Approximate values from a learned model for known or invented materials.

LaCl3 in Cmcm / ML-r²SCAN+rVV10 (remark: without LO-TO splitting) / top optical phonon 250 cm⁻¹
Ti15NbO32 in Amm2 / ML-r²SCAN+U / energy of formation -3.30 eV per atom
CoAsO4 in Pnma, (101)-oriented surface / ML-r2SCAN / ionization potential 7.63 eV
ruthenium diantimonide (010) deposited on scandium monosilicide (001) / ML-r²SCAN+rVV10 (remark: this method failed a lab check) / work of separation 1.66 J/m²